formula  space group  case  theory  remark  result
C8H8Si4S  P-1, triclinic  -  ML-r2SCAN+rVV10  -  elastic constant C44 10.5 GPa
BaGeWO6  P1  -  ML-r2SCAN  -  elastic constant C11 178 GPa
Nd2ZnS4  Pnma  Zn vacancy, in the growth that favours it most  ML-r2SCAN with HSE06 band edges  further charges may be stable  defect formation energy of the +2 charge state for E_F at the valence band edge 0.24 eV
Ge2N2BrCl  Pmm2  -  ML-r2SCAN+rVV10 shifted to the HSE06 gap  -  optical absorption edge at 1 μm⁻¹ (direct transitions only) 3.40 eV
lithium cobalt oxide Li2Co3O6  Cc, monoclinic  evaluated at temperature T = 300 K  ML-r2SCAN+U  -  constant-volume heat capacity 3.29 MJ/(m³ K)
Ca-Mg-Pt compound Ca8MgPt2  P4/mmm, tetragonal  -  ML-r2SCAN  -  visible light transmittance of a 10 nm film 52.8 %
InGa15Sb9S10  Cc, monoclinic  -  ML-r2SCAN  -  average phonon frequency 170 cm⁻¹
SrCrGe4O10  P4/ncc  at 300 K  ML-r2SCAN+U  -  anharmonic phonon linewidth as a percentage of phonon frequency (weighted by heat capacity) 5.94